Formula, Symmetry, Case, Method, Remark, "Defect's formation energy in mid-gap, under the growth that favours it [eV]"
Nb2SiO7, "P2, monoclinic", interstitial Br atom (Br_i), "an ML model of the study of a defect (r2SCAN, against HSE06's band edges)", further charges may be stable, 4.18
Ge2SeTe, Pmc21, Si on Te's site, "an ML model of the study of a defect (r2SCAN+rVV10, against HSE06's band edges)", further charges may be stable, 1.55